Machine-learning estimates, not calculations

alpha-aluminum(III) oxide (R$\bar{3}$c, No. 167), pair made of an arsenic dopant on an oxygen site and a zirconium dopant on an aluminum site by surrogate HSE06 => pairing energy (energy cost of separating the pair) for As$_{O}^{+}$ + Zr$_{Al}^{+}$ ⇌ (As$_{O}$-Zr$_{Al}$)$^{2+}$ 0.09 eV
baddeleyite-type hafnium(IV) oxide, pair made of a potassium dopant on a hafnium site and a titanium dopant on a hafnium site by ML-predicted HSE06 (remark: shallow levels aren't counted) => acceptor level (-/0) above E$_{v}$ 1.04 eV
wurtzite gallium mononitride (P6$_{3}$mc, No. 186), pair made of an arsenic dopant on a nitrogen site and a titanium dopant on a gallium site by ML-predicted HSE06 => pairing energy (energy cost of separating the pair) for E$_{F}$ = E$_{v}$ + E$_{g}$/2 0.18 eV
diamond cubic elemental silicon (Fd$\bar{3}$m, No. 227), pair made of substitutional nitrogen and an iron interstitial defect by surrogate HSE06 (remark: shallow levels aren't counted) => acceptor level (-/0) above E$_{v}$ 1.1 eV
4H-carborundum (P6$_{3}$mc, No. 186), pair made of a selenium dopant on a silicon site and a strontium dopant on a carbon site by ML-HSE06 (remark: shallow levels aren't counted) => acceptor level (-/0) above E$_{v}$ 2.96 eV